crystal; functional; Schottky barrier Φn [eV]
copper(001) on rock salt-structured lithium chloride (110); ML-r²SCAN+rVV10 with HSE06 band edges; 3.7
platinum(001) on fluorite-structured lead fluoride (110); ML-r²SCAN+rVV10 with HSE06 band edges; 3.2